These calculated values have been blurred a little, so none is exact.

Question: For the Si_{Zr}–Nb_{Zr} center in m-zirconium dioxide (remark: some electrons of Nb_Zr–Si_Zr(-2) may be the host's own), what is the transition level ε(-1/-2) measured down from the CBM in approximate HSE06? Answer: -0.10 eV.
System: Ga- or In-site Sn at the In0.5Ga0.5As-on-InP(001) interface (1.43×10¹⁴ per cm²); functional: approximate HSE06; energy at the In site in bulk InP relative to the main interface site: about 0.15 eV.
Using approximate r2SCAN+rVV10 with HSE06 band edges, we find that the conduction band offset E_c(top layer) − E_c(bottom layer) for GaS on phosphorene is 0.64 eV.
Density functional theory with approximate HSE06 puts the transition level ε(-1/-2) measured from the VBM for the F_{O}–Al_{Hf} center in monoclinic HfZrO4 (HZO) (Pc, an ordered alloy) at about 5.74 eV.
The approximate r²SCAN number for the highest transition state energy for dopant hopping of vacancy-assisted diffusion of substitutional S on O sites in polar orthorhombic hafnia (Pca2_1, 2+ charge state) is about 0.66 eV.
Property: energy barrier for three-dimensional migration; system: vacancy-assisted diffusion of substitutional Al on W sites in bcc tungsten (Im-3m); approximate r²SCAN value: about 2.15 eV.
Approximate HSE06 predicts the metastable transition level ε(-2/-3) measured down from the CBM for the O_{i}–As_{Si} center in low quartz (silica) (remark: the host may rearrange around As_Si–O_i(-3); As_Si–O_i(-3) may not be converged) to be about 1.6 eV.
As for Mo0.5W0.5Te2 on MoSe2 (remark: this method failed a lab check: barrier for holes), the valence band offset E_v(bottom layer) − E_v(top layer) with approximate r2SCAN+rVV10 with HSE06 band edges comes out at -0.28 eV.
The entry for the Li_{Al}–C_{N} center in w-aluminum nitride (remark: C_N–Li_Al can rearrange into a lower defect) records the approximate r²SCAN E(d = 3.64 Å) − E(nearest pair) for q = -3 (lowest found) as -0.7 eV.
The predicted impurity segregation energy from the bulk for B substituting for Si in atomic layer 1 of the interface between amorphous Hf0.50Si0.50 and Si (site 2, coordinated by 3 Hf and 3 Si, sample 3), using approximate r2SCAN (VASP, unrelaxed, spin orbit: False), is -1.46 eV.
Within the approximate HSE06 approximation, the complex binding energy for Ca_{Hf}⁻² + Cu_{i}⁺¹ -> (Ca_{Hf}–Cu_{i})⁻¹ (> 0 is attractive) for the Cu_{i}–Ca_{Hf} center in baddeleyite-type hafnia takes the value 0.98 eV.
This section concerns the In_{Si}–Al_{Si} center in c-silicon, whose complex binding energy for neutral defects (> 0 is attractive) in approximate HSE06 is about 1.41 eV.
For the La_{Sr}–Al_{Ti} center in tetragonal STO (remark: sensitive to the host's soft mode; the perfect host can distort, which the reference lacks), the approximate HSE06 metastable transition level ε(+2/+1) measured down from the CBM is 2.9 eV.
